Estimates from a network trained on simulations for possibly hypothetical materials (not simulated directly)

According to ML-r2SCAN+U, Sb2MgFeO6 (R3, rhombohedral) has a stiffness coefficient c33 of 121 GPa.

According to ML-r2SCAN, Rb3MoO3(SbO4) (C2/m, monoclinic) has a stiffness coefficient c33 of 58 GPa.

According to ML-r2SCAN, Te5Ge4 (C2/m, monoclinic) has a stiffness coefficient c33 of 59 GPa.

According to ML-r2SCAN+rVV10, UV2O7(SeO3) (P-1, triclinic) has a stiffness coefficient c33 of 67 GPa.

At the ML-r2SCAN level, the Nb-Ni compound Nb3Ni4 (I4/mmm, tetragonal) shows a stiffness coefficient c33 of 343 GPa.

According to ML-r2SCAN, the Nb-Au-Al compound NbAu3Al2 (P4/mmm, tetragonal) has a stiffness coefficient c33 of 189 GPa.

At the ML-r2SCAN level, the Ti-W-Al compound TiWAl6 (P4/mmm, tetragonal) shows a stiffness coefficient c33 of 283 GPa.

According to ML-r2SCAN, calcium cobalt zinc boride (Ca2Co4ZnB3) (P-4m2, tetragonal) has a stiffness coefficient c33 of 164 GPa.

At the ML-r2SCAN level, the Sc-Cr-Pd compound ScCrPd6 (P4/mmm, tetragonal) shows a stiffness coefficient c33 of 203 GPa.

According to ML-r2SCAN, zirconium molybdenum nitride (ZrMoN2) (Pnma, orthorhombic) has a stiffness coefficient c33 of 517 GPa.

At the ML-r2SCAN+rVV10 level, C14H18Ta4Se4Mo2 (P-1, triclinic) shows a stiffness coefficient c33 of 44 GPa.

At the ML-r2SCAN level, Mo2Fe3Ir3 (Pm) shows a stiffness coefficient c33 of 446 GPa.

At the ML-r2SCAN level, the La-Mg-Sc compound LaMg4Sc (C2/m, monoclinic) shows a stiffness coefficient c33 of 73 GPa.

According to ML-r2SCAN+U, Sr2GeTeO6 (P-1) has a stiffness coefficient c33 of 162 GPa.

According to ML-r2SCAN, copper rhodium fluoride (Cu2RhF6) (P21/c, monoclinic) has a stiffness coefficient c33 of 74 GPa.

According to ML-r2SCAN, calcium magnesium phosphide (Ca2MgP2) (P4/mbm, tetragonal) has a stiffness coefficient c33 of 104 GPa.